Surrogate-model predictions:

ML-r2SCAN+rVV10 predicts that Ca1 S8 V4 (Cm) has a hole mass of 2.7 m_e.

ML-r2SCAN+U predicts that Ba3 Cr1 Fe3 O9 (P-1) (remark: without LO-TO splitting) has a highest zone-center phonon of 718 cm⁻¹.

ML-r2SCAN+rVV10 predicts that In2O3-SnO2-HfO2 glass (molar ratio 26.6:39.2:34.2) (remark: a learned potential made the glass) has a formation energy of -2.3 eV/atom.

ML-r2SCANh gives Li2CdGeS4 (Pmn21) (remark: without LO-TO splitting) a highest zone-center phonon of 430 cm⁻¹.

ML-DFT (r2SCAN) gives SrCa3Ga4Rh12 (Cmmm) a shear modulus of 54 GPa.

ML-DFT (r2SCAN) gives amorphous Ga90Ni10 oxide (remark: a learned potential made the glass) a static dielectric constant of 11.

ML-DFT (r2SCAN) predicts that Au2 K1 Ni1 (Pmma) has a shear modulus of 20 GPa.

ML-HSEsol gives Ag2 Ge1 Hg1 S3 Se1 (Cm) a formation energy of -0.3 eV per atom.

ML-hybrid DFT (HSE06) gives ZrRuTe (F-43m) an electronic permittivity of 15.

ML-r2SCAN+rVV10 predicts that dilute substitutional boron (B_C) in C (P6_3/mmc) has a heat of solution from its element of 1.0 eV.

ML-DFT (r2SCAN) predicts that Cu4Ag2GeTe3Se4 (Cm) has a predicted band gap of 0.0 eV.

ML-DFT (r2SCAN) predicts that a-SiO2/(Cs,Tc)O_x/a-HfO2 (Cs:Tc = 75:25 in the interlayer) (remark: a learned potential made the glass; this method failed a lab check; the HfO2 is largely crystalline) has a threshold shift of -1.58 V.

ML-DFT (r2SCAN) predicts that a (011) slab of Hf1 O5 Y2 (P-1) has a surface energy of 1.1 J/m².

ML-DFT (r2SCAN) predicts that the (111) surface of Zr2RhH6 (Fm-3m) has a surface energy of 0.9 J/m².

ML-r2SCAN+rVV10 predicts that Se61Ge30S9 glass (remark: a learned potential made the glass) has a Young's modulus of 14 GPa.

ML-r2SCAN with HSE06 band edges gives Ir on 4H-SiC(0001) (remark: this method failed a lab check) an electron barrier of 2.2 eV.

ML-r2SCAN+U and HSE06 predicts that Cr1 F6 Rb2 (Fm-3m) has a static dielectric constant of 4.9.

ML-r2SCAN+rVV10 gives Bi1 Ca2 Ce3 S8 (P-1) a predicted band gap of 0.7 eV.

ML-DFT-PBEsol predicts that Ac3In13RhO (Cmcm) has a formation energy of -0.6 eV per atom.

ML-BEEF-vdW, on RPBE's structures gives a (001) slab of In1 Mo7 Si2 (I4/mmm) an adsorption energy of CO by BEEF-vdW of -1.3 eV.

ML-r2SCAN+rVV10 gives amorphous Al21Si59S20 (remark: a learned potential made the glass) a formation energy of -0.3 eV/atom.

ML-r2SCAN+U gives Co7 Cs3 Na9 Ni1 O32 W6 (P1) a predicted band gap of 2.2 eV.

ML-r2SCAN+rVV10 gives Lu2O3 (100) [Ia-3] with a KErS2 (10-14) [R-3m] overlayer, fit 2 (remark: this method failed a lab check) a work of separation of 1.3 J/m².

ML-DFT (r2SCAN) predicts that a (01-15) slab of Cu2 La2 Ni15 (R-3m) has a work function of 3.8 eV.